Values estimated by a neural network for materials that may not exist (not simulated directly):

We ran ML-r²SCAN on Ba3CaCu12O16 (space group R-3m) and found that its estimated volumetric deformation potential of the energy gap is -0.55 eV.
We ran ML-r²SCAN on trigonal As₂PtO₄ (space group #156) and found that its estimated volumetric deformation potential of the energy gap is 1.24 eV.